ML-r2SCAN gives the Ag host with Pb solute at T = 900 K a Gibbs energy of GB segregation of -0.27 eV.
ML-r2SCAN predicts that the Al host with F solute at T = 450 K has a Gibbs energy of GB segregation of -0.78 eV.
ML-r2SCAN predicts that the Ti host with F solute at T = 500 K has a Gibbs energy of GB segregation of -0.19 eV.
ML-r2SCAN gives the Ta host with Hg solute at T = 550 K a Gibbs energy of GB segregation of -0.50 eV.
ML-r2SCAN gives Ir in Au at 500 K a Gibbs energy of GB segregation of -0.06 eV.
ML-r2SCAN predicts that Rh-doped hcp-Co at 750 K has a Gibbs energy of GB segregation of -0.18 eV.
ML-r2SCAN gives the Rh host with Zr solute at T = 850 K a Gibbs energy of GB segregation of -0.53 eV.
ML-r2SCAN predicts that O in Al at 900 K has a Gibbs energy of GB segregation of -0.29 eV.
ML-r2SCAN gives Se in Ti at 850 K a Gibbs energy of GB segregation of -0.57 eV.
ML-r2SCAN gives the Al host with Li solute at T = 550 K a Gibbs energy of GB segregation of -0.22 eV.
ML-r2SCAN gives the Pd host with Si solute at T = 600 K a Gibbs energy of GB segregation of -0.94 eV.
ML-r2SCAN gives Mn in Ag at 500 K a Gibbs energy of GB segregation of -0.01 eV.
ML-r2SCAN predicts that the Au host with H solute at T = 600 K has a Gibbs energy of GB segregation of -0.13 eV.
ML-r2SCAN predicts that the Ru host with Ti solute at T = 500 K has a Gibbs energy of GB segregation of -0.28 eV.
ML-r2SCAN gives the Pd host with Tl solute at T = 600 K a Gibbs energy of GB segregation of -0.27 eV.
ML-r2SCAN predicts that the Ta host with Al solute at T = 550 K has a Gibbs energy of GB segregation of -0.62 eV.
ML-r2SCAN predicts that the Cu host with Ca solute at T = 800 K has a Gibbs energy of GB segregation of -1.33 eV.
ML-r2SCAN gives Sn in Ru at 650 K a Gibbs energy of GB segregation of -0.69 eV.
ML-r2SCAN predicts that the Co host with Cd solute at T = 800 K has a Gibbs energy of GB segregation of -0.66 eV.
ML-r2SCAN gives the Rh host with N solute at T = 750 K a Gibbs energy of GB segregation of -0.87 eV.
ML-r2SCAN gives the W host with Cr solute at T = 700 K a Gibbs energy of GB segregation of -0.60 eV.
ML-r2SCAN gives Au in Cu at 900 K a Gibbs energy of GB segregation of -0.32 eV.
ML-r2SCAN predicts that In-doped hcp-Co at 450 K has a Gibbs energy of GB segregation of -0.60 eV.
ML-r2SCAN predicts that Li in W at 400 K has a Gibbs energy of GB segregation of -0.85 eV.
ML-r2SCAN gives Hg in Al at 700 K a Gibbs energy of GB segregation of -0.42 eV.
ML-r2SCAN gives Tc-doped hcp-Co at 450 K a Gibbs energy of GB segregation of -0.22 eV.
ML-r2SCAN gives the Pt host with W solute at T = 600 K a Gibbs energy of GB segregation of -0.03 eV.
ML-r2SCAN predicts that Rh in Cu at 450 K has a Gibbs energy of GB segregation of -0.13 eV.
ML-r2SCAN gives Sr in Ni at 600 K a Gibbs energy of GB segregation of -2.19 eV.
ML-r2SCAN gives the Ir host with I solute at T = 600 K a Gibbs energy of GB segregation of -1.80 eV.
ML-r2SCAN predicts that Cr in Cu at 450 K has a Gibbs energy of GB segregation of -0.31 eV.
ML-r2SCAN predicts that Ba in Pd at 600 K has a Gibbs energy of GB segregation of -1.44 eV.